Compound	Space group	System	Theory	Remark	Formation energy with Fermi level at valence band top (charge +1) [eV]
SnZr₃O₈	P1, #1	Sb dopant on a Sn site, in the growth regime where the defect forms most readily	ML-r2SCAN with HSE06 band edges	further charges may be stable	-3.14
hafnium triselenide	P2₁/m, #11	I dopant on a Se site, in the growth regime where the defect forms most readily	ML-r2SCAN+rVV10 with HSE06 band edges	further charges may be stable	1.38
Ag₂MgSiSe₃S	Cm, #8	Gd dopant on an Ag site, in the growth regime where the defect forms most readily	ML-r2SCAN with HSE06 band edges	further charges may be stable	1.90
Zn₂Si₂AsP₃	C2, #5	Na dopant on a Zn site, in the growth regime where the defect forms most readily	ML-r2SCAN with HSE06 band edges	further charges may be stable	2.56
CuGa2AsTe2	I-4m2	Au on Te's site, in the growth that favours it most	ML-r2SCAN+rVV10 with HSE06 band edges	further charges may be stable	1.93
SrYCuSe₂S	Cmcm, #63	interstitial Cu, in the growth regime where the defect forms most readily	ML-r2SCAN with HSE06 band edges	further charges may be stable	0.06
germanium diselenide	P2₁/c, #14	N dopant on a Ge site, in the growth regime where the defect forms most readily	ML-r2SCAN+rVV10 with HSE06 band edges	further charges may be stable	1.93
Sb2O3	Pnma	Cl on O's site, in the growth that favours it most	ML-r2SCAN+rVV10 with HSE06 band edges	further charges may be stable	-0.50
WSe2	P63/mmc	Br on Se's site, in the growth that favours it most	ML-r2SCAN+rVV10 with HSE06 band edges	further charges may be stable	0.76
Y₂TeSeS	C2/m, #12	Er dopant on an Y site, in the growth regime where the defect forms most readily	ML-r2SCAN with HSE06 band edges	further charges may be stable	0.41
ordered GaAs₀.₇₅P₀.₂₅	P4̄3m, #215	H interstitial, in the growth regime where the defect forms most readily	ML-r2SCAN with HSE06 band edges	further charges may be stable	1.30
GaSeCl	Pnnm, #58	Cl vacancy, in the growth regime where the defect forms most readily	ML-r2SCAN+rVV10 with HSE06 band edges	further charges may be stable	-0.71
InAsS₃	Pnma, #62	antisite In on the As sublattice, in the growth regime where the defect forms most readily	ML-r2SCAN+rVV10 with HSE06 band edges	further charges may be stable	0.18
zinc zirconate	R3̄, #148	Al dopant on a Zn site, in the growth regime where the defect forms most readily	ML-r2SCAN with HSE06 band edges	further charges may be stable	-2.92
Ba₈HfIn₆GeO₂₁	P1̄, #2	As dopant on a Ge site, in the growth regime where the defect forms most readily	ML-r2SCAN with HSE06 band edges	further charges may be stable	-2.20
phosphorus	Cmce, #64	substitutional N impurity, in the growth regime where the defect forms most readily	ML-r2SCAN+rVV10 with HSE06 band edges	further charges may be stable	2.20
copper cadmium germanium sulfide	Pmn2₁, #31	Mg dopant on a Cu site, in the growth regime where the defect forms most readily	ML-r2SCAN with HSE06 band edges	further charges may be stable	-0.19
Ba2Si3O8	P21	interstitial H, in the growth that favours it most	ML-r2SCAN with HSE06 band edges	further charges may be stable	-2.12
ordered Hg₀.₂₅Zn₀.₇₅Se	I4̄2m, #121	antisite Zn on the Se sublattice, in the growth regime where the defect forms most readily	ML-r2SCAN with HSE06 band edges	further charges may be stable	1.78
SrCaO2	I41/amd	La on Ca's site, in the growth that favours it most	ML-r2SCAN with HSE06 band edges	further charges may be stable	-4.09
Ti₂RhIrAs₂	Pm, #6	H interstitial, in the growth regime where the defect forms most readily	ML-r2SCAN with HSE06 band edges	further charges may be stable	1.08
La₃AgSiO₇	P6₃, #173	Ca dopant on an Ag site, in the growth regime where the defect forms most readily	ML-r2SCAN with HSE06 band edges	further charges may be stable	-0.84
BeAl₄NiS₈	R3m, #160	Zn dopant on an Al site, in the growth regime where the defect forms most readily	ML-r2SCAN with HSE06 band edges	further charges may be stable	1.01
aktashite (Cu₆Hg₃As₄S₁₂)	-	Ni dopant on a Hg site, in the growth regime where the defect forms most readily	ML-r2SCAN with HSE06 band edges	further charges may be stable	0.57